Estimates, from a fitted model

# ML-estimated lattice constant a [Å]; ML-estimated maximum zone-centre phonon frequency [cm⁻¹]; ML-estimated thermal conductivity [W m⁻¹ K⁻¹]
tetragonal Cr3Sr5F19 (I4cm), 7.46, 594, 1.57
cubic ZnRu2N (Fm-3m), 4.513, 538, 21.1
P-3 Rb3ScAs2O8, 5.814, 902, 1.82
tetragonal GdNi2P2 (I4/mmm), 3.876, 419, 22.1
tetragonal GdZrBi0.75Pb0.25 (I4/mmm), 5.907, 180, 6.2
P4/mmm Cs2PbBr3.4Cl0.6, 5.871, 137, 0.370
cubic TlZnGaF6 (Fd-3m), 8.36, 575, 1.42
tetragonal TmFeSrNiO5 (P4mm), 3.828, 722, 3.50
cubic HoRu4As12 (Im-3), 8.39, 305, 3.03
cubic SrEuZrGaO6 (Pm-3m), 5.276, 736, 3.65
hexagonal YPd3CoSi (P6/mmm), 5.393, 326, 15.4
P42/mnm LiMgFeF6, 4.930, 629, 4.19
P-3m1 TaRuBe4, 5.401, 720, 27.7
R-3c EuGe7Pd3, 8.86, 257, 9.1
P4/mmm SrYFe2O5, 3.912, 645, 3.80
R-3c Ba3TbRhO6, 10.20, 580, 1.30